# Predictions of a model fitted to DFT for materials that may not exist (not simulated directly)

## CsCl-type TiRe(110) deposited on orthorhombic Pd$_{2}$B(110)
ML-r2SCAN+rVV10 results
contact potential difference Φ(film) − Φ(substrate): 0.40 eV

## CsNaLi$_{2}$Se$_{2}$ in C2/m
ML-r2SCAN+rVV10 shifted to the HSE06 gap results
predicted absorption onset energy minus bandgap: 0.162 eV

## Ca$_{6}$Zn$_{5}$Cu in Cmmm
ML-r²SCAN results
ρλ product along the least favorable axis: 12.9 ×10⁻¹⁶ Ω m²

## glassy ZnO-Bi$_{2}$O$_{3}$-SnO$_{2}$-In$_{2}$O$_{3}$ (30.6 mol% SnO$_{2}$, 18.5 mol% Bi$_{2}$O$_{3}$ and 8.9 mol% In$_{2}$O$_{3}$, balance ZnO)
ML-r2SCAN+rVV10 results
remark: a learned potential made the glass
average cation CN: 5.03